| crystal | functional | remark | work of separation [J/m²] |
|---|---|---|---|
| GaS (0001) (P6₃/mmc) on CaCN₂ (011̄2) (R3̄m) | ML-r2SCAN+rVV10 | this method failed a lab check | 0.28 |